Machine-learning estimates for materials that may not exist (not simulated directly).

ML-r²SCAN run on tetragonal Sc5Cu4Au (space group P4/mmm) finished: Young's modulus of elasticity = 116 GPa